Estimates, from a fitted model

For each compound: ML-estimated total thermal conductivity [W/m·K]; ML-estimated shear modulus [gigapascals]; ML-estimated ΔH_f [eV per atom]; ML-estimated compression modulus [GPa]; ML-estimated Debye temperature Θ_D [K]
Cd3S6Sn2, 1.0 20 -0.62 48.0 220
Cu4CaSb2, 16 21 -0.28 70 220
Sr0.57Ba0.43SnO3, 3.8 90 -2.6 166 520
Ca5Ge2As6, 1.7 30 -0.9 53 290
In0.05Al1.95O3, 12 140 -3.4 231 920
Li3SiP7 (P2_1/m), 4.0 31 -0.46 45.1 460
GaSiO3 (R-3), 16 58 -2.6 113 540
Ga4PN3, 28 90 -0.59 157 560
Zr0.14Ti0.86CoSb, 14 77 -0.68 136 410
HgNi2Mn2F14, 1.7 27 -2.2 34.7 310
ZnSb2S0.95Se3.05, 0.8 14 -0.42 26.7 180
SnBr3.9Cl0.1, 0.63 4.3 -0.78 7.4 100
Ag3P, 26 25 0.03 81 200
Mg8Sn3C, 4.1 41 -0.20 51 400
LaRbGeS4, 1.1 13 -1.5 24.0 210
In4As3P, 12 30 -0.31 61 250
LaP3Pd3Ru5, 6.9 75 -0.65 187 310
W2In3Ho3Se13, 1.0 21 -1.1 42.4 190
Al2Ru0.95Os0.05, 11 110 -0.67 182 530
Ce0.3Ho0.7HC3O6, 2.3 18 -1.8 39.6 330
Ba2.8Sr1.2Ta2O9, 1.6 52 -3.3 94 340